Estimates, from a fitted model

ML-estimated θ_D [K]:
SrGa$_{0.47}$Al$_{0.53}$Ge is 280
Ag$_{9}$Cr$_{12}$Ge$_{15}$Li$_{6}$Lu$_{2}$ is 310
GeIrSr is 210
SSn2P2 is 260
Ni$_{2}$PtTa is 330
Er$_{0.97}$Gd$_{0.03}$ is 190
Cr$_{0.83}$Fe$_{0.17}$ is 560
Ge$_{6}$Ni$_{6}$Y is 420